{"formula": "amorphous SiO2/HfO2 interface modified by an oxide layer of 75 at.% Y and 25 at.% Na on a cation basis", "xc": "ML-DFT-r2SCAN", "remark": "a learned potential made the glass; this method failed a lab check; the HfO2 is largely crystalline", "change in threshold voltage [V]": -0.820}
{"formula": "amorphous SiO2/HfO2 interface modified by an oxide layer of 75 at.% Nb and 25 at.% Po on a cation basis", "xc": "ML-DFT-r2SCAN", "remark": "a learned potential made the glass; this method failed a lab check; the HfO2 is largely crystalline", "change in threshold voltage [V]": -0.645}
{"formula": "amorphous SiO2/HfO2 interface modified by an oxide layer of 75 at.% P and 25 at.% Mg on a cation basis", "xc": "ML-DFT-r2SCAN", "remark": "a learned potential made the glass; this method failed a lab check; the HfO2 is largely crystalline", "change in threshold voltage [V]": -0.414}
{"formula": "amorphous SiO2/HfO2 stack with a layer of yttrium oxide", "xc": "ML-DFT-r2SCAN", "remark": "a learned potential made the glass; this method failed a lab check; the HfO2 is largely crystalline", "change in threshold voltage [V]": -0.389}
{"formula": "amorphous SiO2/HfO2 interface modified by an oxide layer of 75 at.% Po and 25 at.% Ca on a cation basis", "xc": "ML-DFT-r2SCAN", "remark": "a learned potential made the glass; this method failed a lab check; the HfO2 is largely crystalline", "change in threshold voltage [V]": -0.871}
{"formula": "amorphous SiO2/HfO2 interface modified by an oxide layer of 75 at.% Gd and 25 at.% Ti on a cation basis", "xc": "ML-DFT-r2SCAN", "remark": "a learned potential made the glass; this method failed a lab check; the HfO2 is largely crystalline", "change in threshold voltage [V]": -0.322}
{"formula": "amorphous SiO2/HfO2 with an oxide layer of 50% Ga and 50% Nb, at 3.6×10¹⁴ cations/cm²", "xc": "ML-DFT-r2SCAN", "remark": "a learned potential made the glass; this method failed a lab check; the HfO2 is largely crystalline", "change in threshold voltage [V]": 0.001}
{"formula": "amorphous SiO2/HfO2 with an oxide layer of 50% Pr and 50% In", "xc": "ML-DFT-r2SCAN", "remark": "a learned potential made the glass; this method failed a lab check; the HfO2 is largely crystalline", "change in threshold voltage [V]": -0.411}
{"formula": "a-SiO2/a-HfO2 heterostructure with a ternary oxide interlayer of 50 cation% Ga and 50 cation% Nb at a cation sheet density of 10.9×10¹⁴ cm⁻²", "xc": "ML-DFT-r2SCAN", "remark": "a learned potential made the glass; this method failed a lab check; the HfO2 is largely crystalline", "change in threshold voltage [V]": 0.001}
{"formula": "amorphous SiO2/HfO2 interface modified by an oxide layer of 50 at.% Pr and 50 at.% Mg on a cation basis", "xc": "ML-DFT-r2SCAN", "remark": "a learned potential made the glass; this method failed a lab check; the HfO2 is largely crystalline", "change in threshold voltage [V]": -0.506}
{"formula": "amorphous SiO2/HfO2 interface modified by an oxide layer of 50 at.% Ba and 50 at.% Ta on a cation basis", "xc": "ML-DFT-r2SCAN", "remark": "a learned potential made the glass; this method failed a lab check; the HfO2 is largely crystalline", "change in threshold voltage [V]": -0.784}
{"formula": "amorphous SiO2/HfO2 interface modified by an oxide layer of 75 at.% Ti and 25 at.% Nb on a cation basis", "xc": "ML-DFT-r2SCAN", "remark": "a learned potential made the glass; this method failed a lab check; the HfO2 is largely crystalline", "change in threshold voltage [V]": -0.121}
{"formula": "amorphous SiO2/HfO2 interface modified by an oxide layer of 75 at.% Te and 25 at.% Tl on a cation basis", "xc": "ML-DFT-r2SCAN", "remark": "a learned potential made the glass; this method failed a lab check; the HfO2 is largely crystalline", "change in threshold voltage [V]": -0.972}
{"formula": "amorphous SiO2/HfO2 interface modified by an oxide layer of 75 at.% Ba and 25 at.% Zr on a cation basis", "xc": "ML-DFT-r2SCAN", "remark": "a learned potential made the glass; this method failed a lab check; the HfO2 is largely crystalline", "change in threshold voltage [V]": -1.134}
{"formula": "amorphous SiO2/HfO2 with an oxide layer of 75% Yb and 25% Ce", "xc": "ML-DFT-r2SCAN", "remark": "a learned potential made the glass; this method failed a lab check; the HfO2 is largely crystalline", "change in threshold voltage [V]": -0.298}
{"formula": "amorphous SiO2/HfO2 interface modified by an oxide layer of 75 at.% Po and 25 at.% Al on a cation basis", "xc": "ML-DFT-r2SCAN", "remark": "a learned potential made the glass; this method failed a lab check; the HfO2 is largely crystalline", "change in threshold voltage [V]": -0.754}
{"formula": "amorphous SiO2/HfO2 interface modified by an oxide layer of 50 at.% Li and 50 at.% Gd on a cation basis", "xc": "ML-DFT-r2SCAN", "remark": "a learned potential made the glass; this method failed a lab check; the HfO2 is largely crystalline", "change in threshold voltage [V]": -0.698}
{"formula": "amorphous SiO2/HfO2 with an oxide layer of 75% Ce and 25% Mo", "xc": "ML-DFT-r2SCAN", "remark": "a learned potential made the glass; this method failed a lab check; the HfO2 is largely crystalline", "change in threshold voltage [V]": -0.474}
{"formula": "amorphous SiO2/HfO2 with an oxide layer of 75% Ga and 25% Cs", "xc": "ML-DFT-r2SCAN", "remark": "a learned potential made the glass; this method failed a lab check; the HfO2 is largely crystalline", "change in threshold voltage [V]": -0.537}
{"formula": "amorphous SiO2/HfO2 interface modified by an oxide layer of 75 at.% Mo and 25 at.% Pb on a cation basis", "xc": "ML-DFT-r2SCAN", "remark": "a learned potential made the glass; this method failed a lab check; the HfO2 is largely crystalline", "change in threshold voltage [V]": -0.473}
{"formula": "amorphous SiO2/HfO2 interface modified by an oxide layer of 50 at.% In and 50 at.% Ti on a cation basis", "xc": "ML-DFT-r2SCAN", "remark": "a learned potential made the glass; this method failed a lab check; the HfO2 is largely crystalline", "change in threshold voltage [V]": -0.092}
{"formula": "amorphous SiO2/HfO2 with an oxide layer of 75% Th and 25% Mg", "xc": "ML-DFT-r2SCAN", "remark": "a learned potential made the glass; this method failed a lab check; the HfO2 is largely crystalline", "change in threshold voltage [V]": -0.387}
{"formula": "amorphous SiO2/HfO2 interface modified by an oxide layer of 50 at.% Gd and 50 at.% Ti on a cation basis", "xc": "ML-DFT-r2SCAN", "remark": "a learned potential made the glass; this method failed a lab check; the HfO2 is largely crystalline", "change in threshold voltage [V]": -0.221}
{"formula": "amorphous SiO2/HfO2 with an oxide layer of 75% U and 25% In", "xc": "ML-DFT-r2SCAN", "remark": "a learned potential made the glass; this method failed a lab check; the HfO2 is largely crystalline", "change in threshold voltage [V]": -0.174}
{"formula": "amorphous SiO2/HfO2 interface modified by an oxide layer of 75 at.% V and 25 at.% In on a cation basis", "xc": "ML-DFT-r2SCAN", "remark": "a learned potential made the glass; this method failed a lab check; the HfO2 is largely crystalline", "change in threshold voltage [V]": -0.179}
{"formula": "amorphous SiO2/HfO2 with an oxide layer of 50% In and 50% Sn", "xc": "ML-DFT-r2SCAN", "remark": "a learned potential made the glass; this method failed a lab check; the HfO2 is largely crystalline", "change in threshold voltage [V]": -0.083}
{"formula": "amorphous SiO2/HfO2 with an oxide layer of 50% Ce and 50% In", "xc": "ML-DFT-r2SCAN", "remark": "a learned potential made the glass; this method failed a lab check; the HfO2 is largely crystalline", "change in threshold voltage [V]": -0.341}
{"formula": "amorphous SiO2/HfO2 stack with a layer of samarium oxide", "xc": "ML-DFT-r2SCAN", "remark": "a learned potential made the glass; this method failed a lab check; the HfO2 is largely crystalline", "change in threshold voltage [V]": -0.492}
{"formula": "amorphous SiO2/HfO2 stack with a layer of niobium oxide", "xc": "ML-DFT-r2SCAN", "remark": "a learned potential made the glass; this method failed a lab check; the HfO2 is largely crystalline", "change in threshold voltage [V]": -0.238}
{"formula": "amorphous SiO2/HfO2 interface modified by an oxide layer of 75 at.% Ga and 25 at.% Bi on a cation basis", "xc": "ML-DFT-r2SCAN", "remark": "a learned potential made the glass; this method failed a lab check; the HfO2 is largely crystalline", "change in threshold voltage [V]": -0.164}
{"formula": "amorphous SiO2/HfO2 interface modified by an oxide layer of 75 at.% Pm and 25 at.% Sn on a cation basis", "xc": "ML-DFT-r2SCAN", "remark": "a learned potential made the glass; this method failed a lab check; the HfO2 is largely crystalline", "change in threshold voltage [V]": -0.437}
{"formula": "amorphous SiO2/HfO2 interface modified by an oxide layer of 50 at.% Sm and 50 at.% V on a cation basis", "xc": "ML-DFT-r2SCAN", "remark": "a learned potential made the glass; this method failed a lab check; the HfO2 is largely crystalline", "change in threshold voltage [V]": -0.288}